Approximate values from a learned model for known or invented materials (not calculations):

compound	space group	case	functional	remark	result
amorphous Ga10Ge40Se50	-	-	ML-r2SCAN with HSE06's shift	a learned potential made the glass; this method failed a lab check	predicted Tauc gap 0.9 eV
cubic K2Se (110)/rhombohedral Bi2Se3 (0001) junction	-	-	ML-r2SCAN+rVV10 with HSE06 band edges	-	valence offset (film less substrate) 0.4 eV
amorphous 31.6Al2O3·35.5HfO2·32.9SiO2	-	-	ML-r2SCAN with HSE06's shift	a learned potential made the glass; this method failed a lab check	predicted Tauc gap 6.0 eV
junction between PbSnO3 and CaSnO3 grown on PbSnO3(001)	-	-	an ML model of a dielectric-dependent hybrid + spin-orbit coupling	this method failed a lab check	electron barrier from the first layer into the second 0.2 eV
In3VO6	R3	(01-15) surface, from the bulk band edges	ML-DFT-HSE06	-	ionization potential 6.0 eV
amorphous 61TiO2·39SiO2	-	-	ML-DFT-r2SCAN	a learned potential made the glass	formation energy -2.9 eV/atom
tetragonal NbSc4Ta5	#139	-	ML-r2SCAN, from the Fermi surface	-	mean plasma frequency 3.7 eV
cubic RbF (100)/tetragonal BaTiO3 (110) junction	-	-	ML-r2SCAN+rVV10 with HSE06 band edges	-	valence offset (film less substrate) -2.6 eV